Crystal & Space group & Theory & Vibrational free energy (200 K) [meV/atom] \\
\hline
BaAgGaGeSe4 & C2 & ML-r²SCAN+rVV10 & -12.8 \\